Predictions of a model fitted to DFT for known or invented materials (not simulated directly).

Cs3Sb7O9Te3 in #185
functional: ML-r2SCAN meta-GGA
clamped-ion permittivity ε_∞ computed with the r2SCAN functional: 4.8

InBa3Se4F in #140, (101)-oriented surface, from the bulk band edges
functional: ML-HSE06 hybrid DFT
ionization energy: 5.7 eV

ZnMgSeS in #156, terbium atom occupying a magnesium lattice site (Tb_Mg)
functional: ML-DD-RSH-CAM
remark: further charges may be stable; 4f levels left out
charge-state transition level (0/+) referenced to the VBM: 3.6 eV

LiBaSb in P4/nmm
functional: ML-r²SCANh
remark: without LO-TO splitting
ω_max(Γ): 315 cm-1

Ta in Im-3m, dilute Al solute
functional: ML-r2SCAN meta-GGA
heat of solution ΔH_sol from the pure element: -0.4 eV

NbPd2Se3 in P21/m
functional: ML-HSE06 hybrid DFT
estimated energy gap: 0.0 eV

In2K3Te4 in #58, (121)-oriented surface
functional: ML-r2SCAN meta-GGA
WF: 3.7 eV

amorphous tantalum lanthanum bismuth oxide (La/(Ta+La+Bi) = 0.23, Bi/(Ta+La+Bi) = 0.09)
functional: ML-r2SCAN meta-GGA
remark: a learned potential made the glass
low-frequency dielectric constant: 21

trigonal La2O3(0001) with an orthorhombic MgTe2O5(110) overlayer, lattice match 2
functional: ML-r²SCAN+rVV10 with HSE06 band edges
valence band step from La2O3 to MgTe2O5: 0.8 eV

SnSe monolayer supported on TaS2
functional: ML-r²SCAN+rVV10
ideal work of separation (unrelaxed): 0.5 J/m^2

BiCo3Hf2Gd3B12Sb in #119
functional: ML-r2SCAN meta-GGA
estimated energy gap: 0.0 eV

ZnMgS2 in #8
functional: ML-r²SCAN and r²SCAN+rVV10
static ε_r: 7

Al12Sb in #204, (310)-oriented surface
functional: ML-RPBE
adsorption energy of atomic nitrogen at the GGA-RPBE level: -1.1 eV

amorphous In26Ge13Si44S17
functional: ML-r²SCAN+rVV10
remark: a learned potential made the glass
energy of formation ΔE_f: -0.1 eV per atom

AlTi4P2 in #140, (110)-oriented surface
functional: ML-r2SCAN meta-GGA
WF: 4.2 eV

a-SiBiTiON (31.2 at.% Si, 7.7 at.% Bi, 1.6 at.% Ti, 23.8 at.% O and 35.7 at.% N)
functional: ML-r2SCAN meta-GGA
remark: a learned potential made the glass
low-frequency dielectric constant: 10

Y8BAs3S3 in #166
functional: ML-r2SCAN meta-GGA
bulk modulus K: 78 GPa

a-Ge-Si-O (cation ratio Ge:Si = 84:16)
functional: ML-r2SCAN meta-GGA
remark: a learned potential made the glass
low-frequency dielectric constant: 5.3

KDyO2 in R-3m, (11-26) surface
functional: ML-r2SCAN meta-GGA
remark: 4f levels left out
ionization energy: 3.8 eV

CaMg3O4 in Imm2, (110) surface
functional: ML-r2SCAN meta-GGA
S adsorption energy (r2SCAN): -0.1 eV

CrNaP2S6 in #14
functional: ML-HSE06+D3
estimated energy gap: 2.9 eV

amorphous silicon titanium lanthanum oxide (Ti/(Si+Ti+La) = 0.34, La/(Si+Ti+La) = 0.08)
functional: ML-r2SCAN meta-GGA
remark: a learned potential made the glass
low-frequency dielectric constant: 9

fcc Rh(111) grown on orthorhombic TiSi(001)
functional: ML-r²SCAN+rVV10
remark: this method failed a lab check
work of separation: 4.7 J/m^2

a-SiMgON (32.9 at.% Si, 6.3 at.% Mg, 38.3 at.% O and 22.5 at.% N)
functional: ML-r2SCAN meta-GGA
remark: a learned potential made the glass
low-frequency dielectric constant: 6.6

Mg2La contact to InP(110)
functional: ML-r²SCAN with HSE06 band edges
remark: this method failed a lab check
n-type Schottky barrier: 0.1 eV

crystalline CuW in contact with a-HfSiO4
functional: ML-r2SCAN meta-GGA
remark: a learned potential made the glass; this method failed a lab check
effective work function: 4.3 eV

PdNdF in #63
functional: ML-r2SCAN meta-GGA
elastic shear modulus: 28 GPa

ErTaO4 in P2/c
functional: ML-HSE06 hybrid DFT
remark: 4f levels left out
estimated energy gap: 5.8 eV

ScY6Se8 in #225
functional: ML-r2SCAN meta-GGA
bulk resistivity at room temperature: 39 μΩ cm

La2Zn3O6 in #143
functional: ML-HSE06 hybrid DFT
static ε_r: 22

a-SiLaMgON (21.9 at.% Si, 11.4 at.% La, 10.5 at.% Mg, 25.2 at.% O and 30.9 at.% N)
functional: ML-r²SCAN with HSE06's shift
remark: a learned potential made the glass; this method failed a lab check
estimated E_g (Tauc): 4.1 eV

a-Se-As-Ga-Sb (28 at.% As, 15 at.% Ga and 5 at.% Sb, balance Se)
functional: ML-r²SCAN+rVV10
remark: a learned potential made the glass
mass per unit volume: 4.7 g/cm³